Surrogate-model predictions for possibly hypothetical materials (not simulated directly).

| formula | space group | functional | estimated energy gap [eV] |
|---|---|---|---|
| orthorhombic Ac<sub>4</sub>Au<sub>2</sub>O | Cmce | ML-HSE06 hybrid DFT | 0.0 |
| cubic AlRhF<sub>6</sub> | Fm-3m | ML-HSE06 hybrid DFT | 4.0 |
| trigonal Ba<sub>3</sub>PdMo<sub>2</sub>O<sub>9</sub> | P-3m1 | ML-HSE06 hybrid DFT | 1.0 |
| trigonal Sc<sub>2</sub>Mg<sub>2</sub>N | P-3m1 | ML-HSE06 hybrid DFT | 0.0 |
| orthorhombic MgNiPdO<sub>4</sub> | Imma | ML-GW (G0W0@r2SCAN) | 1.2 |
| tetragonal BaCa<sub>3</sub>Ti<sub>4</sub>O<sub>12</sub> | I4mm | ML-HSE06 hybrid DFT | 3.5 |
| tetragonal Cd<sub>2</sub>ZrO<sub>4</sub> | P4<sub>3</sub>22 | ML-HSE06 hybrid DFT | 3.4 |
| monoclinic RbSr<sub>2</sub>In<sub>5</sub>W<sub>2</sub>O<sub>16</sub> | Pm | ML-HSE06 hybrid DFT | 3.9 |
| orthorhombic InAuP<sub>2</sub>S<sub>8</sub> | P222 | ML-HSE06 hybrid DFT | 2.1 |
| Li2MgGe | Pm | ML-HSE06 hybrid DFT | 0.1 |
| orthorhombic CaSi<sub>2</sub>O<sub>5</sub> | Pbam | ML-DD-RSH-CAM with spin-orbit coupling | 9.2 |
| orthorhombic CsCuHfSe<sub>3</sub> | Fddd | ML-HSE06 hybrid DFT | 1.4 |
| rhombohedral C<sub>6</sub>H<sub>12</sub>PN<sub>3</sub>S | R3m | ML-HSE06 hybrid DFT | 4.9 |
| monoclinic Fr<sub>3</sub>SiS<sub>6</sub> | P2<sub>1</sub>/m | ML-HSE06 hybrid DFT | 2.8 |
| NaGeYO4 | I-4 | ML-DD-RSH-CAM with spin-orbit coupling | 7.9 |
| tetragonal Ni<sub>2</sub>Cu<sub>2</sub>Au<sub>3</sub>Ga | I-42d | ML-HSE06 hybrid DFT | 0.0 |